Estimated by a model fitted to DFT

Within surrogate HSE06, a complex of Cu substituting for Hf and substitutional In on the Hf sublattice in m-HfO2 (remark: shallow levels aren't counted) is found to have a location of ε(+1/0) above the valence band edge of 0.38 eV.
A complex of substitutional antimony on the aluminum sublattice and titanium at an aluminum site in wurtzite AlN was studied in surrogate HSE06 (remark: shallow levels aren't counted), where its ε(-1/-2) − E_V equals 5.52 eV.